This document contains no calculations or measurements, only machine-learned estimates of what each named method would give. Some random noise has been added.

In this work, the pair binding energy (neutral charge states, negative if unbound) for the first-neighbour pair formed by the Mn_N substitutional defect and the Sn_Si substitutional defect in Si2N2O (Cmc21) at the ML-estimated HSE06 level is 1.22 eV.
For a system consisting of interstitial O in the first coordination shell of one Bi atom in place of a host O atom in ZrO2, the ML-estimated HSE06 neutral complex binding energy is 2.7 eV.
The ML-estimated HSE06 value of the defect-defect binding energy for interstitial Zr with P at a site normally held by O as its nearest neighbour in GeO2 (P3121) (remark: all defects neutral) is 2.7 eV.
The entry for Ca occupying one Ti site as a nearest neighbour of the V_Ti defect in SrTiO3 (I4/mcm) records the ML-estimated HSE06 defect binding energy (pair and separate parts all uncharged, positive means bound) as about -0.7 eV.
In this work, the binding energy (separated minus paired, all defects neutral) for Sb substituting for O in the first coordination shell of S occupying one O site in orthorhombic Si2N2O at the ML-estimated HSE06 level is about -0.30 eV.
Note on the O monovacancy and substitutional Cd on the Hf site in adjacent positions in the HfZrO4 (Pc) lattice: pair stabilization energy (energy saved by combining two neutral defects into a neutral complex) with ML-estimated HSE06 is about 6.2 eV.
The pairing energy (isolated neutral defects minus neutral pair, positive if bound) for Co on the Al sublattice and an extra Pd atom between lattice sites side by side in θ-Al2O3, according to ML-estimated HSE06, is about 1.3 eV.
With the ML-estimated HSE06 functional, the pair binding energy (neutral charge states, negative if unbound) for an interstitial Hf atom paired with Fe substituting for Cd at nearest-neighbour distance in CdTe (F-43m) works out to 2.5 eV.
